# ML estimates for materials that may not exist (not calculations)

Tl2SiSe4 (space group P6/m) / ML-r2SCAN / r2SCAN gap without the coupling 1.28 eV
MnAs2Pb2N4 (space group P3m1) / ML-r2SCAN / r2SCAN gap without the coupling 0.41 eV
TaNSe (space group #1) / ML-r2SCAN / r2SCAN gap without the coupling 0.85 eV
Ga3S7 (space group #8) / ML-r2SCAN / r2SCAN gap without the coupling 1.87 eV
C9H15InO (space group #4) / ML-r2SCAN / r2SCAN gap without the coupling 3.58 eV
AlCaF5 (space group #15) / ML-r2SCAN / r2SCAN gap without the coupling 8.12 eV
PbCaO3 (space group #148) / ML-r2SCAN / r2SCAN gap without the coupling 2.00 eV
AlCuLa2S5 (space group #36) / ML-r2SCAN / r2SCAN gap without the coupling 1.22 eV
Bi3NS3 (space group #176) / ML-r2SCAN / r2SCAN gap without the coupling 1.02 eV
AuTlBr6 (space group #2) / ML-r2SCAN / r2SCAN gap without the coupling 1.24 eV
In2Rb3K6Cs3As6 (space group #2) / ML-r2SCAN / r2SCAN gap without the coupling 0.83 eV
Ga2Te2Se (space group #12) / ML-r2SCAN / r2SCAN gap without the coupling 1.25 eV
Na2GeSi3O9 (space group #176) / ML-r2SCAN / r2SCAN gap without the coupling 5.25 eV
GaCdKCs2F8 (space group #225) / ML-r2SCAN / r2SCAN gap without the coupling 5.96 eV
Cd2CaBaF8 (space group #119) / ML-r2SCAN / r2SCAN gap without the coupling 4.82 eV
BiSm3NaRb2F16 (space group #66) / ML-r2SCAN (remark: 4f levels left out) / r2SCAN gap without the coupling 0.59 eV
SnAl12Ca2Te21 (space group #2) / ML-r2SCAN / r2SCAN gap without the coupling 1.82 eV
Li4Ca2SnH12 (space group Pnma) / ML-r2SCAN / r2SCAN gap without the coupling 3.13 eV
PbTi4Hf3O16 (space group #2) / ML-r2SCAN / r2SCAN gap without the coupling 2.58 eV
Bi3TeS3O5 (space group #62) / ML-r2SCAN / r2SCAN gap without the coupling 0.56 eV
ZrSnF6 (space group Fm-3m) / ML-r2SCAN / r2SCAN gap without the coupling 4.70 eV
K3B2Br9 (space group #164) / ML-r2SCAN / r2SCAN gap without the coupling 4.14 eV
AlCdRbTe3 (space group #8) / ML-r2SCAN / r2SCAN gap without the coupling 1.81 eV
Ga12H22Se2B2 (space group #2) / ML-r2SCAN / r2SCAN gap without the coupling 2.95 eV
Ta7ErO19 (space group #188) / ML-r2SCAN (remark: 4f levels left out) / r2SCAN gap without the coupling 3.80 eV
Ga5AlSr3N8 (space group #2) / ML-r2SCAN / r2SCAN gap without the coupling 2.39 eV
Fe2Si2Ag2P2Se9 (space group #2) / ML-r2SCAN / r2SCAN gap without the coupling 0.96 eV
Pt3RuHg4Na6Br24 (space group #18) / ML-r2SCAN / r2SCAN gap without the coupling 0.85 eV
Lu5O4F7 (space group #41) / ML-r2SCAN / r2SCAN gap without the coupling 5.64 eV
Lu4CaSrS8 (space group #160) / ML-r2SCAN / r2SCAN gap without the coupling 2.85 eV
BaCa3Cu2Ni6F24 (space group P-31m) / ML-r2SCAN / r2SCAN gap without the coupling 1.18 eV
Hg(SeH)Br (space group C2/m) / ML-r2SCAN / r2SCAN gap without the coupling 2.04 eV